Properties predicted by machine learning for materials that may not exist (not first-principles results):

| formula | symmetry | functional | result |
|---|---|---|---|
| Mg2In2S5 | R3m | ML-r2SCAN+rVV10 | valence-band hole effective mass 1.79 m₀ |
| CsTeF5 | Pnma, No. 62 | ML-r2SCAN+rVV10 | valence-band hole effective mass 9.5 m₀ |
| La2Ti4Cd3O14 | P63/m | ML-r²SCAN | valence-band hole effective mass 3.5 m₀ |
| CaMg2N2 | P-3m1 | ML-HSE06 with spin-orbit coupling where it matters, averaged at 300 K, over all directions | average hole effective mass (HSE06) 1.08 m₀ |
| Ca(CO)(HSO4) | P-1, No. 2 | ML-r2SCAN+rVV10 | valence-band hole effective mass 10.3 m₀ |
| UNi3O6 | P42/mnm, No. 136 | ML-r2SCAN+rVV10, averaged at 300 K | avg. m_h* 2.87 m₀ |
| VZnBiO5 | P21/c, No. 14 | ML-r2SCAN+U | valence-band hole effective mass 3.7 m₀ |
| ZrSc2Cs2S6 | C2/m, No. 12 | ML-r2SCAN+rVV10 | valence-band hole effective mass 0.76 m₀ |